Neural-network predictions for known or invented materials (not calculations)

When Ca4Cd8P6S3 (Pnc2) is calculated with ML-r²SCAN+rVV10, the shear modulus is 30 GPa.

We ran ML-r²SCAN on CuSnPS (R3m) and found that its shear modulus is 32 GPa.